At ambient conditions the ML-estimated fundamental gap of Au3La3Sb4 is 0.36 eV. It is known that Ti2.43Ta2.57AlC4 has an ML-estimated Debye temperature Θ_D of 583 kelvins.